Rough figures, taken from calculations and perturbed at random

1. alpha-Al2O3 (R-3c), Zn on Al's site next to a vacancy of O: approximate HSE06 (remark: at or just beyond a band edge in HSE06) transition level below conduction band (-1/-2) 0.12 eV
2. germanium, Ta$_\text{i}$ diffusion, 2+ charge state, unpaired electrons: 3: approximate HSE06 migration barrier (in all three dimensions) 1.43 eV
3. zinc-blende Si$_{0.5}$Ge$_{0.5}$, B$_\text{Si}$-V$_\text{Si}$, an ordered alloy: approximate HSE06 (remark: B_Si–v_Si(-3) can rearrange into a lower defect; B_Si–v_Si can rearrange into a lower defect) transition level above valence band (-2/-3) 1.03 eV
4. C (Fd-3m), Mg on C's site next to N on C's site: approximate HSE06 transition level below conduction band (0/-1) 3.17 eV
5. zinc-blende GaAs (F-43m), O on As's site next to Si on Ga's site: approximate HSE06 binding energy (positive if they attract) (Fermi level at mid-gap) 0.54 eV
6. silicon carbide (P6$_{3}$mc), diffusion of the Ga$_\text{Si}$-V$_\text{Si}$ complex, 4H, 1- charge state, unpaired electrons: 2: approximate HSE06 migration barrier (within the (0 0 1) plane) 5.26 eV
7. monoclinic zirconia (P2$_{1}$/c), N$_\text{O}$-Nb$_\text{Zr}$: approximate HSE06 binding energy (positive if they attract) (N_O(-1) + Nb_Zr(-1) → N_O–Nb_Zr(-2)) -0.15 eV
8. HfSiO4 (I41/amd), Al on Si's site next to F on O's site: approximate HSE06 binding energy (positive if they attract) (Al_Si(0) + F_O(+1) → Al_Si–F_O(+1)) 0.55 eV
9. beta-gallium oxide (C2/m), In$_\text{Ga}$-Ti$_\text{Ga}$: approximate HSE06 binding energy (positive if they attract) (In_Ga(0) + Ti_Ga(0) → In_Ga–Ti_Ga(0)) 0.01 eV
10. gallium nitride, Li$_\text{Ga}$-V$_\text{N}$: approximate HSE06 binding energy (positive if they attract) (Li_Ga(-2) + v_N(+1) → Li_Ga–v_N(-1)) 1.99 eV
11. gallium antimonide, Ga$_\text{Sb}$-Ga$_\text{Sb}$: approximate HSE06 (remark: Ga_Sb(0) may not be converged) binding energy (positive if they attract) (between neutral defects) 0.07 eV
12. aluminum nitride, Ge$_\text{Al}$-Li$_\text{Al}$: approximate HSE06 binding energy (positive if they attract) (Ge_Al(+1) + Li_Al(-2) → Ge_Al–Li_Al(-1)) 1.41 eV
13. sinoite (disilicon dinitride oxide), B$_\text{Si}$-H$_\text{i}$: approximate HSE06 binding energy (positive if they attract) (B_Si(0) + H_i(+1) → B_Si–H_i(+1)) 0.42 eV
14. ordered Hf$_{0.5}$Zr$_{0.5}$O$_{2}$ (Pc), N$_\text{O}$-V$_\text{O}$, an ordered alloy: approximate HSE06 (remark: a level of N_O–v_O may be missing) binding energy (positive if they attract) (N_O(+1) + v_O(+2) → N_O–v_O(+3)) 1.28 eV
15. Nb (Im-3m), Pd migration by the vacancy mechanism, bcc, on Nb's site, paired with a vacancy of Nb: approximate r2SCAN migration barrier (in all three dimensions) 1.4 eV
16. 2H-MoS2 (P63/mmc), Nb on Mo's site next to a vacancy of S: approximate HSE06 transition level above valence band (0/-1) 0.22 eV